Predictions of a model fitted to DFT for possibly hypothetical materials (not first-principles results)

We ran an ML model of the study of a defect (r2SCAN+rVV10, against HSE06's band edges) on the H interstitial (H_i) in Sc2TeS2 in Immm (remark: further charges may be stable) and found that its mid-gap defect formation energy in the most favourable chemical-potential limit is 1.25 eV.
When BeBaO2 in I-42d is calculated with ML-HSEsol, the electronic dielectric constant is 3.59.